Q: What does ML-r2SCAN and r2SCAN+rVV10 give for ordered ZrTe0.75Se4S0.25 (space group P21)?
A: The static dielectric constant ε0 is 14.8.

Task: estimate the ML-r2SCAN result for Zn5Al2Si2N8 (space group Pbcn).
Answer: static dielectric constant ε0 11.3

Q: What does ML-r2SCAN give for Lu2InAlO6 (space group R-3)?
A: The static dielectric constant ε0 is 18.9.

Task: estimate the ML-r2SCAN result for rubidium gold uranium telluride (RbAuUTe3) (space group Cmcm).
Answer: static dielectric constant ε0 14.6

Q: What does ML-r2SCAN and r2SCAN+rVV10 give for KLaSeCl2 (space group P21)?
A: The static dielectric constant ε0 is 8.8.

Task: estimate the ML-r2SCAN and PBEsol+U result for chromium nitride (CrN) (space group P63/mmc).
Answer: static dielectric constant ε0 24.4

Q: What does ML-r2SCAN and r2SCAN+rVV10 give for lithium barium gadolinium sulfide (LiBaGdS3) (space group Cmcm)?
A: The static dielectric constant ε0 is 13.7.

Task: estimate the ML-r2SCAN+D4 result for NaBr10Cl3 (space group I4/mmm).
Answer: static dielectric constant ε0 14.3